Estimates from a network trained on simulations for possibly hypothetical materials (not first-principles results)

We ran ML-r²SCAN on NbMoB2 (No. 38) and found that its unscreened plasma frequency is 6.03 eV.

We ran ML-r²SCAN on an amorphous SiO2/HfO2 stack with an oxide layer whose cations are 75% boron and 25% protactinium (remark: a learned potential made the glass; this method failed a lab check; the HfO2 is largely crystalline) and found that its threshold voltage shift ΔV_th is -0.219 V.